# A fitted model's guesses for materials that may not exist (not calculations)

| formula | symmetry | functional | reflectance at a wavelength of 450 nm [%] |
|---|---|---|---|
| tetragonal Ba2Ag3Zn4In | P-4m2 | ML-r²SCAN | 65 |
| HfRe2 | P-3m1 | ML-r²SCAN | 56 |
| cubic Ca2Zr2Pt3 | I-43m | ML-r²SCAN | 38 |
| Nb6ZnGa | Cmmm | ML-r²SCAN | 55 |